Calculated results with some random noise added

With approximate HSE06, we obtain for the (C_O–Si_Hf) defect complex in polar orthorhombic HfO2 (No. 29) (remark: some electrons of C_O–Si_Hf(-4) may be the host's own) a binding energy (positive if they attract) (Fermi level at the conduction band's bottom) of -0.51 eV.